A fitted model's guesses for materials that may not exist (not simulated directly):

When tetragonal Li2ZnSiSe4 (I-42m) is calculated with ML-r²SCAN+rVV10, the valence-band hole effective mass is 0.9 mₑ.
We ran ML-DFT-r2SCAN on triclinic Sr5V4In3O18 (P1) and found that its valence-band hole effective mass is 9 mₑ.
When rhombohedral RbTl2CrCl6 (R3) is calculated with ML-r²SCAN+rVV10, the valence-band hole effective mass is 5 mₑ.
We ran ML-r²SCAN+U+rVV10 on monoclinic Na6Fe6Mo2Cl25 (P2_1) and found that its valence-band hole effective mass is 24 mₑ.
When triclinic K10Ge(PO4)4 (P1) is calculated with ML-DFT-r2SCAN, the valence-band hole effective mass is 18 mₑ.
When triclinic C26H24CoF10O4S4 (P-1) is calculated with ML-r²SCAN+rVV10, the valence-band hole effective mass is 21 mₑ.
When tetragonal Cs5KIn3Pt2Cl13 (I4/mmm) is calculated with ML-r²SCAN+rVV10, the valence-band hole effective mass is 1.1 mₑ.
We ran ML-r²SCAN+rVV10 on triclinic Rb4SbBSe6 (P1) and found that its valence-band hole effective mass is 5 mₑ.
We ran an ML model of a calculation of effective masses (r²SCAN on HSE06's structure, without spin-orbit coupling) on monoclinic LiBe4N3 (P2_1) and found that its ⟨mh*⟩ is 1.6 mₑ.
We ran ML-r²SCAN+rVV10 on monoclinic C9Na6OS (Pc) and found that its valence-band hole effective mass is 2.2 mₑ.
When Li2Pu(PO4)2 (P-3) is calculated with ML-DFT-r2SCAN, the valence-band hole effective mass is 13 mₑ.
We ran ML-r²SCAN+rVV10 on orthorhombic FrLa2Br7 (Cmmm) and found that its valence-band hole effective mass is 2.1 mₑ.
We ran ML-DFT-r2SCAN on Y5W4Mo2O26 (P1) and found that its valence-band hole effective mass is 20 mₑ.
When tetragonal C2H2CaO4 (P4_32_12) is calculated with ML-DFT-r2SCAN, the valence-band hole effective mass is 8 mₑ.
We ran ML-r²SCAN+rVV10 on Y2Al7Zn16Cu7S33 (P1) and found that its valence-band hole effective mass is 3 mₑ.
When orthorhombic HfO3 (Cmcm) is calculated with ML-r²SCAN+rVV10, the valence-band hole effective mass is 1.6 mₑ.